# Estimates from a network trained on simulations (not calculations)

an ML model of the study of a defect (r²SCAN+rVV10, against HSE06's band edges, with one trapped carrier's self-interaction removed) run on ordered Sb2Se2.625S0.375 in P-1, Mn on the Sb site (remark: further charges may be stable) finished: defect's formation energy in mid-gap, under the growth that favours it = 0.45 eV
ML-r²SCAN+rVV10 run on Ta(110)/rock salt-type ScN(001) (remark: this method failed a lab check) finished: work of separation = 2.22 J/m²
ML-r²SCAN+rVV10 run on monolayer SnS/Ti3C2Cl2 interface finished: unrelaxed work of separation = 0.25 J/m²
ML-r2SCAN meta-GGA run on AgTlO2 in R-3m, (01-12) facet finished: surface energy = 0.57 J/m²